Surrogate-model predictions

We ran surrogate r2SCAN+rVV10 on Pbcn V2C(010) on P63/mmc Hf(10-10) and found that its separation work is 4.88 J m-2.
We ran surrogate r2SCAN+rVV10 on platinum (100) on strontium yttrium oxide (001) (remark: this method failed a lab check: work of separation) and found that its separation work is 1.77 J m-2.
We ran surrogate r2SCAN+rVV10 on LiTl (100) on Ag2SiS3 (001) (remark: this method failed a lab check: work of separation) and found that its separation work is 1.14 J m-2.
When BaAg2 (011) on PdHg (101) is calculated with surrogate r2SCAN+rVV10, the separation work is 1.54 J m-2.